Room-temperature ML-estimated formation enthalpy of O7 Rb4 Si1 U1: -2.8 eV/atom